Estimates, from a fitted model

Se3Cl2 shows an ML-estimated bulk modulus K of around 15 GPa.
The ML-estimated bulk modulus K of Li3Y2AlS6 is 51 GPa (room temperature).
ML-estimated modulus of compression (AlOF): 142 GPa
We note that Sr(RuP3)4 has an ML-estimated modulus of compression of 177 GPa.
The ML-estimated bulk modulus K shown by cubic Tb2Pb2O7 (space group Fd-3m) is 160 GPa.
Nb3C2 displays an ML-estimated bulk modulus of 255 GPa.
ML-estimated bulk modulus K of Mg3In1.96Cr0.04Si6O18 is 212 GPa at RT.
Typical ML-estimated bulk modulus of MnSe0.3S0.7: 56 gigapascals